# ML estimates for materials that may not exist (not first-principles results)

When RuAl(110) deposited on Sc2Si2O7(110) is calculated with ML-r2SCAN+rVV10, the interface spacing is 1.97 angstrom.
We ran ML-DFT (r2SCAN) on Ac4SrOS6 (Cm, No. 8) and found that its vibrational free energy at 1000 K is -414 meV per atom.